Surrogate-model predictions

surrogate r2SCAN+rVV10 predicts that Sc(0001) on TiSi2(001) (C54 structure) (remark: this method has passed no lab check, and failed one on pairs that react) has a work of separation of 3.37 J/m². surrogate r2SCAN+rVV10 predicts that Hf(0001) on ZrO2-ended BaZrO3(001) (cubic perovskite structure) (remark: this method failed a lab check: a work of adhesion's change between two substrates) has a work of separation of 1.78 J/m². surrogate r2SCAN+rVV10 gives CsCl-type LiTl(100) grown on fcc Ni(100) a work of separation of 2.7 J/m². surrogate r2SCAN+rVV10 gives Pm-3m Ni3Si(100) on P4/nmm TmOI(001) (remark: this method failed a lab check: work of separation) a work of separation of 0.96 J/m². surrogate r2SCAN+rVV10 predicts that chalcopyrite AgGaTe$_2$(101) grown on cubic CdTe(100) has a work of separation of 0.38 J/m². surrogate r2SCAN+rVV10 gives tetragonal CoPt(001) grown on tetragonal CoSn$_2$(100) a work of separation of 3 J/m². surrogate r2SCAN+rVV10 gives Fm-3m Ca(100) on Fd-3m Ge(100) (remark: this method failed a lab check: work of separation) a work of separation of 3.22 J/m². surrogate r2SCAN+rVV10 predicts that tetragonal BaO$_2$(001) grown on rhombohedral BiI$_3$(0001) has a work of separation of 0.3 J/m². surrogate r2SCAN+rVV10 predicts that monoclinic HfTe$_3$(001) grown on rhombohedral Y$_2$C(10$\bar{1}$4) has a work of separation of 1.84 J/m². surrogate r2SCAN+rVV10 gives orthorhombic BaSiO$_3$(001) grown on cubic Si(100) a work of separation of 0.77 J/m². surrogate r2SCAN+rVV10 predicts that orthorhombic Cu$_2$SnTe$_3$(121) grown on perovskite GdScO$_3$(110) (remark: this method failed a lab check: work of separation) has a work of separation of 0.76 J/m². surrogate r2SCAN+rVV10 predicts that Cmcm YGe3(010) on P63/mmc Ti2InN(0001) has a work of separation of 3.95 J/m². surrogate r2SCAN+rVV10 gives trigonal CaI$_2$(0001) grown on cubic CuBr(110) a work of separation of 0.17 J/m². surrogate r2SCAN+rVV10 gives Fm-3m Pt(110) on Fm-3m Cu(111) a work of separation of 4 J/m². surrogate r2SCAN+rVV10 gives CsCl-type PrHg(111) grown on cubic ScPt(111) a work of separation of 2.66 J/m². surrogate r2SCAN+rVV10 predicts that a Re(0001) coating on antifluorite-structured Na$_2$O(111) (remark: this method failed a lab check: a work of adhesion's change between two substrates) has a work of separation of 0.56 J/m².